Surrogate-model predictions

Formula  Method  Remark  Ideal work of separation (W_sep) [J m⁻²]
Ti3Al(10-10) [P6_3/mmc] covered by ZrSi2(001) [Cmcm]  ML-r2SCAN+rVV10  -  3.85
LaRh2(110) [Fd-3m] covered by Pd5B2(100) [C2/c]  ML-r2SCAN+rVV10  -  3.39
Cu2ZnGeTe4(001) [I-4] covered by NbGa3(001) [I4/mmm]  ML-r2SCAN+rVV10  this method failed a lab check: work of separation  1.73
K2PtCl4(201) [P4/mmm] covered by NaBr(110) [Fm-3m]  ML-r2SCAN+rVV10  -  0.24